Estimates for ideal, clean interfaces

- Hf$_{3}$Al$_{3}$C$_{5}$(0001)/Ta$_{3}$N$_{5}$(110): ML-r2SCAN+rVV10 (remark: this method failed a lab check: work of separation) work of separation 2.45 J m⁻²